Provenance: each value below was estimated by a machine-learned model emulating the named method, and none was calculated or measured. Some random noise has been added.

Here the pairing energy for neutral pair from neutral constituents (positive = bound) for P_Ge–Cr_i in Ge is given by surrogate HSE06 as about 0.54 eV.
Based on surrogate r2SCAN, the energy of segregation (dopant at the optimal interface site minus dopant in the semiconductor) for a single Zr interstitial at the interface between Cu and Ge(110) (remark: an idealized interface) is estimated at -2.1 eV.
Q: What is the surrogate HSE06 E_bind for neutral pair from neutral constituents (isolated defects minus complex) for a pair made of a Si dopant on an O site and a La dopant on a Hf site (SiO–LaHf) in HfZrO₄ (Pc, ordered mixed crystal)? A: 1.4 eV.
The surrogate r2SCAN functional places the relaxed separation work for CuAu(101) on Ti-terminated aluminium diboride-structured TiB$_2$(0001) with H at 10.5 atoms per nm² where the two meet (remark: not checked against measurements) at about 1.37 J/m^2.
Surrogate HSE06 puts the binding energy of the complex (positive = bound) for neutral defects for La on Ge's site next to interstitial Cr in diamond-cubic Ge (Fd-3m) at 2.1 eV.
With exchange and correlation described by surrogate HSE06, the binding energy Eb (energy cost of separating the pair) for neutral pair from neutral constituents for a B interstitial defect neighboring substitutional Mn in cubic diamond (C) is 4.7 eV.
Surrogate HSE06 puts the binding energy E_b for neutral pair from neutral constituents (energy released on pairing) for a Se–Hf defect pair (Se(C)–Hfᵢ) in C (Fd-3m) at 0.7 eV.
Method: surrogate HSE06; property: binding energy (positive if they attract) (between neutral defects); structure: a B-on-Cu substitution paired with interstitial S in copper(I) oxide (Pn$\bar{3}$m); value: 3.6 eV.
Next is an overlayer of Mo(110) on Mo-terminated cubic perovskite-structured SrMoO$_3$(001) with O impurities at 6.4e14 cm⁻² at the buried interface (remark: this method has passed no lab check, and failed one on pairs that react), where surrogate r2SCAN+rVV10 puts the work of separation after relaxation at 1.5 J/m^2.
This section concerns Si on As's site next to interstitial O in cubic BAs (F-43m), whose binding energy (positive if they attract) (between neutral defects) in surrogate HSE06 is 1.8 eV.
Question: For a pair made of a Ga dopant on a Sc site and a Re dopant on a Sc site in cubic O3Sc2, what is the binding energy (positive if they attract) (between neutral defects) in surrogate HSE06? Answer: 0.4 eV.
Density functional theory with surrogate HSE06 puts the interstitial trapping energy (energy before capture minus energy after, neutral charge states throughout) for the Pd_i defect held at the Sn2V cluster in diamond-cubic Ge at 2.6 eV.
Based on surrogate HSE06, the binding energy E$_b$ (isolated defects minus complex) for neutral pair from neutral constituents for $\mathrm{Re_{Si}}$-$\mathrm{Ba_{Si}}$ in zinc-blende Si$_{0.5}$Ge$_{0.5}$ (#216, alloy with ordered site occupancy) is estimated at 1.04 eV.
Turning to the Pt interstitial added to a single CV defect in Ge, the surrogate HSE06 sequential binding energy (energy with which the preformed neutral cluster holds one further neutral interstitial) amounts to 4.17 eV.
Our surrogate HSE06 estimate of the E$_{b}$ for neutral defects (energy cost of separating the pair) for a defect pair of niobium in an interstitial position and arsenic substituting for oxygen in cubic Y$_{2}$O$_{3}$ is about 4.4 eV.
